ML-HSE06+SOC gives the interface of Ga0.4375In0.5625As with AlAs, strained to InP (001) (remark: this method failed a lab check) a barrier height for electrons going from In0.5625Ga0.4375As to AlAs of 0.63 eV.

ML-HSE06+SOC predicts that the interface of AlSb0.3125As0.6875 with Ga0.1875Al0.8125P, strained to GaSb (001) (remark: this method failed a lab check) has a barrier height for electrons going from AlAs0.6875Sb0.3125 to Al0.8125Ga0.1875P of -0.43 eV.